Predictions of a model fitted to DFT for known or invented materials (not calculations):

Ru with Cr in solid solution (600 K) by ML-r²SCAN => grain-boundary segregation free energy ΔG_seg -0.18 eV